Estimates, from a fitted model

For each compound: ML-estimated dielectric constant; ML-estimated highest phonon frequency [cm-1]; ML-estimated thermal conductivity [W/(m K)]; ML-estimated high-frequency dielectric constant
Na1.95Ag0.05Sb4O7: 9.9, 689, 1.9, 3.93
Ba<sub>2.4</sub>Zn<sub>0.6</sub>V<sub>2</sub>S<sub>8</sub>: 12.4, 501, 0.74, 6.0
Ru<sub>2</sub>Ag<sub>3</sub>RbO<sub>6</sub>: 13.3, 671, 1.5, 8.0
VF<sub>4.85</sub>Cu<sub>0.15</sub>: 5.7, 847, 1.7, 2.47
Mn<sub>2</sub>Sc<sub>6</sub>O<sub>11</sub>: 13.5, 678, 6.7, 4.01
Li2P2Br3N3: 7.1, 1246, 2.4, 3.49
Sn<sub>3</sub>Nb<sub>3</sub>Y<sub>3</sub>Tb<sub>4</sub>O<sub>24</sub>: 21.6, 825, 1.2, 4.36
SiCo<sub>2</sub>Se<sub>4</sub> [No. 227]: 16.8, 415, 2.0, 13.8
Al<sub>2</sub>Ba<sub>2</sub>O<sub>5</sub>: 13.0, 866, 2.4, 3.13
LiMn<sub>0.98</sub>Zn<sub>0.02</sub>PO<sub>4</sub>: 8.6, 1147, 2.4, 2.80
Fe<sub>2</sub>TlO<sub>4</sub>: 17.6, 750, 3.8, 5.3
Tb<sub>2</sub>CCoO<sub>6</sub>: 13.7, 1274, 2.3, 3.71
Ba2AlSbO6: 15.2, 741, 5.9, 3.90
NbKB<sub>2</sub>O<sub>6</sub>: 11.5, 1306, 3.3, 3.21
Zr<sub>0.97</sub>Cd<sub>0.03</sub>O<sub>2</sub>: 24.0, 739, 5.7, 4.76
Fe<sub>4</sub>Co<sub>3</sub>As<sub>2</sub>Pb<sub>2</sub>O<sub>16</sub>: 14.6, 837, 2.5, 4.61
Mg2Sb2O7: 12.5, 855, 4.7, 3.41
LaSr<sub>2</sub>Te<sub>6</sub>Sb: 27.2, 172, 0.57, 11.7
Ba<sub>1.92</sub>Ca<sub>0.08</sub>TbNbCe<sub>0.018</sub>O<sub>6.036</sub>: 41.5, 809, 2.4, 4.48
B<sub>8</sub>TeO<sub>2</sub>: 7.0, 1454, 16, 6.0
NiMnNd<sub>2</sub>O<sub>6</sub> double perovskite: 18.3, 641, 2.9, 5.5
Tb<sub>2</sub>SeN<sub>2</sub>O<sub>2</sub>: 16.3, 1016, 3.1, 6.2
MgTi<sub>0.99</sub>Al<sub>0.01</sub>O<sub>3</sub>: 18.4, 727, 6.5, 4.21
MnSrF<sub>4</sub>: 8.1, 439, 1.9, 2.05
CsCl<sub>2</sub>: 6.4, 325, 0.63, 2.62
PbHf<sub>0.89</sub>Ti<sub>0.11</sub>O<sub>3</sub>: 112, 773, 1.6, 5.5
Sr4NdSc3O10: 19.2, 698, 1.5, 3.84
GeS<sub>0.08</sub>O<sub>0.92</sub>: 13.0, 651, 2.7, 5.9
Ba1.96Sr0.04YNbCe0.016O6.032: 43.1, 810, 3.0, 4.44
Te3Ti2(PbSe3)5: 60, 287, 0.50, 13.6
LuO2Tl: 26.0, 493, 2.1, 5.6
Ba2CdSeO6: 15.1, 762, 2.9, 3.92